Estimates, from a fitted model

# ML-estimated Young's modulus [gigapascals]; ML-estimated volume per atom [Å³]
AlAg(CO₃)₂ | 107 10.30
La₂(CO₃)₃ | 83 12.55
Nd₃TaS₇ | 93 21.8
EuHo₂SbO₇ | 216 13.06
Zr₈B₁₁ | 410 11.84
Al₀.₈Co₆.₃₂W₀.₇₀₄Mo₀.₁₇₆ | 261 11.60
Sc₁.₂Yb₀.₈Si₂O₇ | 202 11.95
Hf0.21Zr0.79B2 | 519 10.15
Fe2N0.8683Sb0.0457 | 195 10.06
Ti₀.₇₆W₀.₂₄C | 506 10.29
SnH10N4O4 | 29.8 8.61
Ti₂N₂O | 241 11.14
Ba₁₃Si₄ | 17.2 47.5
Fe₂AuSi₄ | 196 13.68
Mg₀.₅₅Ti₂Cu₀.₄₅O₅ | 191 11.03
Zr6MgAl7Fe2Ge4 | 191 17.28